Machine-learning estimates, not calculations

ML-estimated r²SCAN+rVV10 run on tetragonal GdVO₄(100) on top of rhombohedral SrNiF₆(101̄0) finished: work of separation (WoS) = 1.05 J m-2
ML-estimated r²SCAN+rVV10 run on hexagonal Zr(101̄1) on top of cubic NaI(110) (remark: this method failed a lab check: work of separation) finished: work of separation (WoS) = 0.78 J m-2
ML-estimated r²SCAN+rVV10 run on tetragonal TaAs(103) on top of tetragonal Pt₂Si(101) finished: work of separation (WoS) = 2.06 J m-2
ML-estimated r²SCAN+rVV10 run on P63/mmc Tc(10-10) on Pbam Ru5Si3(010) finished: work of separation (WoS) = 4.68 J m-2
ML-estimated r²SCAN+rVV10 run on cubic ZrB₁₂(110) on top of cubic CdS(110) (remark: this method failed a lab check: work of separation) finished: work of separation (WoS) = 1.64 J m-2
ML-estimated r²SCAN+rVV10 run on cubic Ir(111) on top of hexagonal MoP(101̄1) finished: work of separation (WoS) = 4.57 J m-2
ML-estimated r²SCAN+rVV10 run on hexagonal AlB₂(101̄2) on top of orthorhombic Nb₂C(100) finished: work of separation (WoS) = 3.7 J m-2
ML-estimated r²SCAN+rVV10 run on cubic Th(100) on top of orthorhombic ZrSi₂(001) finished: work of separation (WoS) = 2.57 J m-2
ML-estimated r²SCAN+rVV10 run on orthorhombic Ba₂ZnBi₂(010) on top of tetragonal AgYTe₂(001) finished: work of separation (WoS) = 0.67 J m-2
ML-estimated r²SCAN+rVV10 run on trigonal SnSe₂(0001) on top of cubic AlP(100) finished: work of separation (WoS) = 0.4 J m-2
ML-estimated r²SCAN+rVV10 run on Pt(111) on Nb2C(0001) (anti-CdI2 structure) (remark: this method has passed no lab check, and failed one on pairs that react) finished: interfacial cleavage energy = 5.98 J m-2
ML-estimated r²SCAN+rVV10 run on cubic Pb(100) on top of orthorhombic YAlO₃(100) (remark: this method failed a lab check: work of separation) finished: work of separation (WoS) = 0.62 J m-2